Properties predicted by machine learning for materials that may not exist:

With ML-r²SCAN+rVV10 with HSE06 band edges, we obtain for Ir(111)/Hf-ended SrHfO₃(010) (orthorhombic perovskite type) a φBn of 3.07 eV.